ML estimates for materials that may not exist (not first-principles results).

[ML-r2SCAN] Th2S5 (space group Pbcn): static dielectric constant κ = 29.0
[ML-r²SCAN, with HSE06's ε∞] MnAl2O4 (space group No. 227): static dielectric constant κ = 9.0
[ML-r²SCAN+U and HSE06] ZnNiMoO(PO4)2 (space group No. 62): static dielectric constant κ = 9.3
[ML-r²SCAN+rVV10 and PBEsol+U] K2ZnGeS4 (space group No. 82): static dielectric constant κ = 8.9
[ML-r²SCAN and r²SCAN+rVV10] RbMgBr3 (space group No. 62): static dielectric constant κ = 7.1
[ML-PBEsol+U] AcWO4 (space group Pmn21): static dielectric constant κ = 23.4
[ML-r²SCAN and HSE06] CuBiMo2O8 (space group Pbcm): static dielectric constant κ = 33.8
[ML-r2SCAN] Ni3MoPO7 (space group No. 35): static dielectric constant κ = 11.1
[ML-r2SCAN] CaMgAl4O8 (space group No. 14): static dielectric constant κ = 9.1
[ML-r²SCAN+rVV10] Mg5Cd3GeS10 (space group P-43m): static dielectric constant κ = 7.5
[ML-HSE06] Hf3Mg3FeO10 (space group No. 63): static dielectric constant κ = 17.1
[ML-r2SCAN] ordered Mg0.5Zn0.5P2 (space group No. 198): static dielectric constant κ = 12.1
[ML-r2SCAN] GaSi6P (space group No. 160): static dielectric constant κ = 12.2
[ML-r2SCAN] Ca2Mg2OF6 (space group No. 227): static dielectric constant κ = 7.6
[ML-r²SCAN, with HSE06's ε∞] scheelite GdVO4: static dielectric constant κ = 15.8
[ML-r2SCAN] Y3MgSiAsS2O4 (space group C2/c): static dielectric constant κ = 18.2